Machine-learning estimates for possibly hypothetical materials

Calculations on GdF3 [Cmcm] with ML-r2SCAN yield a highest longitudinal phonon frequency at gamma of 494 cm-1.

With ML-r2SCAN, we obtain for Sr<sub>2</sub>Nd<sub>2</sub>O<sub>5</sub> [#166] a highest longitudinal phonon frequency at gamma of 556 cm-1.

Calculations on Mg5Te4Se [P-1] with ML-r2SCAN+rVV10 yield a highest longitudinal phonon frequency at gamma of 305 cm-1.

Calculations on Sr3CoPdO6 [R-3c] with ML-r2SCAN+U yield a highest longitudinal phonon frequency at gamma of 611 cm-1.